amorphous Si52Al34Zr14 oxynitride with 73% N was studied in ML-r2SCAN+rVV10 (remark: a learned potential made the glass), where its formation energy equals -1.72 eV/atom.
The (211) facet of rubidium hexachlorostannate (Rb<sub>2</sub>SnCl<sub>6</sub>) (Fm-3m, No. 225) was studied in ML-r2SCAN+rVV10, where its surface energy equals 0.20 J/m².